Surrogate-model predictions for materials that may not exist (not calculations):

Calculations on the IrRh/Al₂O₃ interface with ML-r2SCAN (remark: a learned potential made the glass) yield a unrelaxed work of separation of 1.37 J/m².
With ML-r²SCAN+rVV10, we obtain for Ia-3 Y2O3(110) on Pnma Ca2Si(011) (remark: this method failed a lab check) a work of separation of 1.47 J/m².
Calculations on a (112̄2)-oriented Hf₅Sn₃N surface (space group P6₃/mcm) with an ML model of the study of adsorption in HSE06 (starting from r²SCAN's structures) yield an adsorption energy of H by HSE06 of -1.25 eV.
Calculations on Li₄MoO₂(CO₃)₃ (space group Cc) with ML-r2SCAN yield an energy of formation of -1.94 eV per atom.
With ML-r2SCAN, we obtain for NaLi2Hg2Mg7In3S15 (space group Cm) an estimated band gap of 1.89 eV.
With ML-r²SCAN+rVV10 with HSE06 band edges, we obtain for P4/nmm BiOF(001) on Pnma CsPbBr3(010) a valence offset (film less substrate) of -2.46 eV.
With ML-HSE06+SOC, we obtain for the CdSSe (68.75% Se)/Hg₀.₀₆₂₅Cd₀.₇₅Mg₀.₁₈₇₅Se heterojunction grown on GaSb(001) (remark: this method failed a lab check) an electron barrier from the first layer into the second of 0.09 eV.
Calculations on the W(111)/InSe monolayer contact with ML-r²SCAN+rVV10 yield a unrelaxed work of separation of 4.38 J/m².
Calculations on the Al₃Mn/Al₂O₃ interface with ML-r2SCAN (remark: a learned potential made the glass) yield a unrelaxed work of separation of 1.34 J/m².
Calculations on a (112̄1)-oriented Th₃MnSi₅ surface (space group P6̄2m) with an ML model of the study of adsorption in HSE06 (starting from r²SCAN's structures) yield an adsorption energy of CO by HSE06 of -1.47 eV.
Calculations on a (010)-oriented Mg₃CaS₄ surface (space group Pmn2₁) (from the bulk band edges) with ML-HSE06 yield an ionization potential of 6.78 eV.
With ML-r²SCAN+rVV10 with HSE06 band edges, we obtain for tetragonal MoSi₂(001) on a rhombohedral MgCN₂(112̄0) substrate (remark: this method failed a lab check) an electron barrier of 2.08 eV.
Calculations on Sr₂CaTi₃O₉ (space group Pm) with ML-r2SCAN yield an energy of formation of -3.45 eV per atom.
With ML-r2SCAN, we obtain for MgCr₄S₈ (space group R3m) a plasma frequency of 0.79 eV.
With ML-r2SCAN, we obtain for F-terminated diamond(100) contacted by YSi an interface energy of -2.91 J/m².
With ML-HSE06+SOC, we obtain for the InAlAs (81.25% In)/In₀.₃₁₂₅Ga₀.₆₈₇₅As₀.₁₈₇₅Sb₀.₈₁₂₅ heterojunction grown on InP(001) (remark: this method failed a lab check) a hole barrier from the first layer into the second of -0.84 eV.
Calculations on a-Ga₀.₄In₀.₃₁Zn₀.₂₂Sn₀.₀₇O₁.₄₂ with ML-r²SCAN+rVV10 (remark: a learned potential made the glass) yield a Young's modulus of 108 GPa.
Calculations on MnTi₄S₈ (space group C2/m) with ML-r²SCAN, quasi-harmonic to first order yield a mean linear thermal expansion at 300 K by r2SCAN of 14.9 10⁻⁶/K.
Calculations on Li_Zn in Sr₂ZnBiP (space group P2₁/m) with ML-r²SCAN+rVV10 with HSE06 band edges (remark: further charges may be stable) yield a transition level above valence band (0/-1) of 0.00 eV.
Calculations on ScGa₇ (space group Fm3̄m) with ML-r2SCAN yield a plasma frequency of 7.74 eV.
With ML-r2SCAN, we obtain for ScAsO₄·H₂O (space group P1̄) a hole mass of 6.1 m_e.
Calculations on tetragonal Mo₃B₂(201) on an orthorhombic Ba₂ZnAs₂(010) substrate with ML-r²SCAN+rVV10 with HSE06 band edges (remark: this method failed a lab check) yield an electron barrier of 0.19 eV.
With ML-r²SCAN+U, we obtain for a (001)-oriented Mn₄InCl₅F₈ surface (space group C2/c) an ionization potential of 7.29 eV.
Calculations on Al0.25Ga0.75Sb/In0.0625Ga0.9375As0.75P0.25 on In0.3125Ga0.6875As(110) with ML-HSE06+SOC (remark: this method failed a lab check) yield a hole barrier from the first layer into the second of 0.91 eV.